# Surrogate-model predictions for known or invented materials (not first-principles results)

Formula & Method & Remark & Electron barrier [eV] \\
\hline
body-centered cubic Mo(111)/half-Heusler HoNiSb(100) Schottky contact & ML-r²SCAN+rVV10 with HSE06 band edges & this method failed a lab check; 4f levels left out & 0.20 \\